Output of a DFT surrogate for real and hypothetical materials (not first-principles results)

Compound	Symmetry	Method	Result
Mn3Rh2Pt3	Immm	ML-r²SCAN	plasma frequency 3.2 eV
Ca2Mg3Pd2Sn	Cm	ML-r²SCAN	plasma frequency 4.0 eV
CaMg4Pd2	P42/mnm	ML-r²SCAN	plasma frequency 5.3 eV
SrMoAuGe2	I-4m2	ML-r²SCAN	plasma frequency 2.7 eV
GaSb2Te4	R-3m	ML-r²SCAN+rVV10	plasma frequency 3.1 eV
In2Co3Si4	Cmce	ML-r²SCAN	plasma frequency 3.2 eV
Zr3Ti3Pb2O4	Cmcm	ML-r²SCAN	plasma energy in r2SCAN 2.9 eV
Co3Ir2Pt2Rh3	C2/m	ML-r²SCAN	plasma frequency 4.1 eV
HoNiCu	P-62m	ML-r²SCAN	plasma frequency 3.8 eV
Al5Nb6Rh	Immm	ML-r²SCAN	plasma frequency 3.7 eV
CrAu8In2	Immm	ML-r²SCAN	plasma frequency 5.1 eV
Sr2Pd4AgSi3	P-4m2	ML-r²SCAN	plasma frequency 4.7 eV
Ni3Nb	Pmm2	ML-r²SCAN	plasma frequency 3.8 eV
Ta2NbTe6	C2/m	ML-r²SCAN	plasma frequency 2.2 eV
Mg2CuZn5	I4/mmm	ML-r²SCAN	plasma frequency 8.5 eV
Sc4CoRh	C2/c	ML-r²SCAN	plasma frequency 2.0 eV
Rh2Fe2Al	C2/c	ML-r²SCAN	plasma frequency 3.7 eV
YHfZr3Cr9Mo	I4mm	ML-r²SCAN	plasma frequency 2.2 eV
MnRhCuAu	I-4m2	ML-r²SCAN	plasma frequency 3.6 eV
Ba3Ca10Cu9Sb6P6	C2/m	ML-r²SCAN	plasma frequency 1.7 eV
CaZn2Sn4	Cmmm	ML-r²SCAN	plasma frequency 5.9 eV
TaNbMn2	Fm-3m	ML-r²SCAN	plasma frequency 4.3 eV
ZrIr6In	C2/m	ML-r²SCAN	plasma frequency 3.5 eV
TiV5W4	P4/mmm	ML-r²SCAN	plasma frequency 5.4 eV
Zr4Al3	P6/mmm	ML-r²SCAN	plasma frequency 3.9 eV
HfBiCuTa	P-1	ML-r²SCAN	plasma frequency 3.4 eV
SrPtCuGa5	P6/mmm	ML-r²SCAN	plasma frequency 5.0 eV
BaMn2InCo4	P212121	ML-r²SCAN	plasma frequency 2.5 eV
MgAu6Mn5	Immm	ML-r²SCAN	plasma frequency 5.0 eV
Th5SiSe5	C2/m	ML-r²SCAN	plasma frequency 2.8 eV
ZrPdInSn	P3m1	ML-r²SCAN	plasma frequency 3.5 eV
Sr3Pt4In4	Immm	ML-r²SCAN	plasma frequency 3.9 eV